Surrogate-model predictions

I-42d ZnSnP2(110) on Fddd Sc2Se3(001) by surrogate r2SCAN+rVV10 => interface separation energy 1.18 J/m^2
film of cubic HoTl(100) on monoclinic Al2O3(100) by surrogate r2SCAN+rVV10 (remark: this method failed a lab check: work of separation) => interface separation energy 1.18 J/m^2
film of cubic Tl2PtCl6(100) on fergusonite GdNbO4(110) by surrogate r2SCAN+rVV10 => interface separation energy 0.41 J/m^2
Mg(0001) on a Si-terminated A15-type Mo3Si(110) substrate by surrogate r2SCAN+rVV10 (remark: this method has passed no lab check, and failed one on pairs that react) => work of interfacial separation per unit area 2 J/m^2